Machine-learning estimates for materials that may not exist (not simulated directly).

| Compound | Space group | Functional | Effective hole mass [mₑ] |
|---|---|---|---|
| LaGaSe₃ | P2₁/m, monoclinic | ML-r2SCAN+rVV10 | 0.7 |
| RbNaPtF₆ | P312, trigonal | ML-r²SCAN | 28 |
| FeGaCrO₄ | P3̄, trigonal | ML-r2SCAN+U | 10 |
| Li4BrF5 | P2 | ML-r²SCAN | 5 |